A machine-learned model estimated all of the following values to approximate the stated functional; they are not calculations or measurements. Some random noise has been added.

[estimated r2SCAN] The relaxed adhesion energy (work per area to split the interface, minimized over which surface keeps the impurity) for a film of Na(110) on ZrO2(210) (polar orthorhombic hafnia structure) with 1.44 ML of O at the interface (remark: not checked against measurements) is 0.2 J/m².
Turning to the Pb(111)/RuB2(110) (ruthenium diboride structure) boundary decorated with 8.2e14 N atoms per square centimetre (remark: not checked against measurements), the estimated r2SCAN relaxed work of adhesion amounts to about 1.0 J/m2.
Within estimated r2SCAN+rVV10, the relaxed work of separation (impurity left on the energetically preferred surface) for K-ended cubic perovskite-type KMgF3(001) covered first with F impurities at 8.5e14 cm⁻² and then with NiAl(110) (remark: this method failed a lab check: a work of adhesion's change between two substrates) comes to about 0.56 J/m2.
Our estimated r2SCAN estimate of the relaxed interfacial work of separation for a film of Ir(111) on YF3(111) (β-YF3 structure) with Zr at a dose of 5.0e14 cm^-2 at the interface (remark: not checked against measurements) is 0.9 J/m².
If you need the work of separation after relaxation for the Sn(100)/rock salt-type TaN(110) junction incorporating O at an areal density of 6.1 nm^-2 (remark: not checked against measurements), estimated r2SCAN gives about 0.2 J/m².
[estimated r2SCAN+rVV10] The work of adhesion (energy per area to part the interface into relaxed surfaces, leaving the impurity where the energy is lower) for the La(111)/Hf-ended SrHfO3(010) (orthorhombic perovskite structure) interface with 3.0e14 atoms/cm² of F (remark: this method failed a lab check: a work of adhesion's change between two substrates) is 1.74 J/m².
[estimated r2SCAN] The work of separation for the Ag(001)-on-Ga2O3(100) (β-gallia structure) interface carrying 0.56 ML of Zr (remark: not checked against measurements) is 1.3 J/m2.
The estimated r2SCAN+rVV10 result for the work of separation after relaxation of the Sc(0001)-on-ζ-Fe2N-type W2C(111) interface carrying Cr at 1.21 monolayer coverage (remark: this method has passed no lab check, and failed one on pairs that react) is 4.2 J/m2.
Question: For the Ni(001)/Y2SiO5(001) (X2 oxyorthosilicate structure) interface with 10.4 atoms/nm² of F (remark: this method failed a lab check: a work of adhesion's change between two substrates), what is the work of separation after relaxation in estimated r2SCAN+rVV10? Answer: 1.3 J/m2.
The table lists the estimated r2SCAN relaxed work of separation (cost per unit area of detaching the film, with the impurity on the more favourable face) for rock salt-type NaF(001) covered first with 9.6e14 S atoms per square centimetre and then with V(110) (remark: not checked against measurements) as 0.08 J/m2.
